Rough figures, taken from calculations and perturbed at random

Task: estimate the approximate r2SCAN result for diffusion of the N(C)-Va(C) complex in SiC in F-43m (3C, q = +1).
Answer: migration barrier (in all three dimensions) 4.33 eV